A fitted model's guesses for real and hypothetical materials (not simulated directly):

When SeVCu2 [Fm-3m] is calculated with ML-DFT (r2SCAN), the permittivity at 633 nm (ε1) is 4. When Pd5SiBi [P4/mmm] is calculated with ML-DFT (r2SCAN), the permittivity at 633 nm (ε1) is -6.